Estimates, from a fitted model

For each compound: ML-estimated volume per atom V₀ [Å³]; ML-estimated formation enthalpy [eV/at.]; ML-estimated highest phonon frequency [THz]; ML-estimated elastic modulus [GPa]
InS2 = 22.3 -0.58 12.5 60
DyTa$_2$OP = 15.72 -1.72 16.3 230
Cs$_2$Co$_2$Ge$_2$O$_7$ = 17.68 -1.82 24.9 60
Pt3Co5Ce (space group Pnma, No. 62) = 14.64 -0.35 8.50 180
Sr$_6$Mg$_2$Nb$_4$B$_2$O$_{21}$ = 12.48 -3.18 34.0 170
Pr$_2$Mo$_2$O$_9$ = 13.98 -2.82 26.7 100
BHC$_3$O$_6$ = 11.44 -1.34 90.7 23
K$_2$Zn$_{0.06}$Mn$_{0.94}$Br$_6$ = 30.5 -1.38 7.41 18
Tm4Ba5Ge2Bi6O24 = 15.98 -2.51 23.0 100
GdNiSb = 21.4 -0.95 5.85 130
TlCo(SO$_4$)F = 14.35 -1.58 35.5 55
GaH$_5$Si$_5$Br$_3$N = 20.1 -0.40 63.8 20
BH$_2$C$_3$IBr$_2$Cl$_2$ = 21.3 -0.26 77.6 11
RbGeHN$_5$ (space group P2$_1$/c) = 15.53 -0.01 75.8 32
Lu$_4$Ge$_2$Se$_3$O$_7$ = 15.22 -2.72 20.9 130
AsH$_{10}$SN$_3$O$_2$ = 9.74 -0.47 89.9 20
SmHg$_3$ = 23.4 -0.48 3.77 52
KPd$_2$AsAu$_{10}$ (space group Pc) = 18.11 -0.10 6.05 80
LuInO$_3$ = 13.58 -2.91 18.9 180
Ce2TaSiO4 (space group Pbcm) = 14.92 -3.08 21.9 180
RbNa$_2$BiO$_2$ = 21.7 -1.31 14.3 42
Na$_2$HfMgScF$_{11}$ = 12.62 -3.83 17.9 90
K$_2$Re$_2$S$_5$ = 24.3 -0.84 13.4 35
LaMgAgWO$_6$ = 12.44 -2.55 24.5 150
Ta$_5$Cu$_4$Si$_4$ = 14.21 -0.42 13.7 280
Na$_3$H$_5$S$_4$O$_{16}$ = 11.78 -1.59 70.4 34
Rb$_2$Mg$_5$Te$_3$As$_6$ = 29.0 -0.74 9.29 41
Be0.92Ga0.08 = 8.78 -0.03 23.8 280
BaLiSb$_{0.7}$P$_{0.3}$ = 29.5 -1.05 10.4 57
Ca6Cu3C5 = 18.77 -0.17 32.5 78
Ba$_8$Fe$_3$N$_8$ = 22.5 -0.72 22.3 52
Ti2B3 = 9.38 -1.02 25.4 524